Learned estimates of DFT results for real and hypothetical materials

* Mg3MnTe4 (space group P-4m2), Mg and Mn on each other's sites, charge: 0: ML-r2SCAN+rVV10 energy to exchange two nearby atoms 0.02 eV
* Mg2Mo3Ge4 (space group P21/c), Mo and Mg on each other's sites, charge: 0: ML-r²SCAN energy to exchange two nearby atoms 1.81 eV
* SrYIrPd (space group F-43m), Sr and Y on each other's sites, charge: 0: ML-r²SCAN energy to exchange two nearby atoms -0.06 eV
* PbZnB2O5 (space group C2), Pb and B on each other's sites, charge: 0: ML-r²SCAN energy to exchange two nearby atoms 2.67 eV
* Ca3Au8Ge3 (space group Pnnm), Au and Ge on each other's sites, charge: 0: ML-r²SCAN energy to exchange two nearby atoms 0.10 eV
* wurtz-stannite AgCd2GaS4, Ag and Cd on each other's sites, charge: 0: ML-r²SCAN energy to exchange two nearby atoms 0.31 eV
* NaGe (space group P21/c), Ge and Na on each other's sites, charge: 0: ML-r²SCAN energy to exchange two nearby atoms 1.60 eV
* W2S3 (space group Pbcm), W and S on each other's sites, charge: 0: ML-r2SCAN+rVV10 energy to exchange two nearby atoms 8.01 eV
* Sb2STe2 (space group C2/m), S and Sb on each other's sites, charge: 0: ML-r2SCAN+rVV10 energy to exchange two nearby atoms 2.00 eV
* K2Mo3Se18 (space group P21), Mo and Se on each other's sites, charge: 0: ML-r²SCAN energy to exchange two nearby atoms 4.28 eV
* Pt2Ge (space group P63/mmc), Ge and Pt on each other's sites, charge: 0: ML-r²SCAN energy to exchange two nearby atoms 1.86 eV
* PbHo5Te4 (space group I4/m), Te and Pb on each other's sites, charge: 0: ML-r2SCAN+rVV10 energy to exchange two nearby atoms 0.16 eV